ML-r2SCAN+rVV10 with HSE06 band edges predicts that the V₃Si(110) (Pm-3n)/MgF₂(100) (P4₂/mnm) interface (remark: this method failed a lab check) has an Ec − EF at the interface of 2.21 eV.

ML-r2SCAN+rVV10 predicts that monoclinic Ag₂TeBr₆ (space group P2₁/c, no. 14) has an effective mass of holes of 2.25 m_0.

ML-DFT (r2SCAN) predicts that a (11-22)-oriented surface of hexagonal BiSi₂Se₆ (space group P6₃/mcm, no. 193) has a work function φ of 5.39 eV.

ML-r2SCAN+rVV10 predicts that monolayer ZrSe2 on ZrC(100) has an unrelaxed separation energy per unit area of 0.80 J/m².